Compound; Space group; System; Method; Formation energy [eV]
tetragonal CaLa2Sn4PRu4; P4mm; neutral Ca monovacancy, μ_Ca at the Ca-rich limit; ML-r2SCAN; 3.04
monoclinic Cr2SnSe5; C2; neutral Se monovacancy, μ_Se at the Se-rich limit; ML-r2SCAN+rVV10; 1.80
triclinic Ba2Hf11O24; P1; neutral O monovacancy, μ_O at the O-rich limit; ML-r2SCAN; 6.17
Mg4ThN4; I4/m; neutral N vacancy, N-rich; ML-r2SCAN; 2.94